Estimates for ideal, clean interfaces

## Fm-3m HfB12(111) on R-3m Bi(0001)
ML-r²SCAN+rVV10 results
interface separation energy: 0.94 J/m2